# Predictions of a model fitted to DFT for known or invented materials (not simulated directly)

Formula  Symmetry  Functional  Elastic constant (C44) [GPa]
Ba4CaCo5Pb  R-3m, No. 166  ML-r²SCAN  11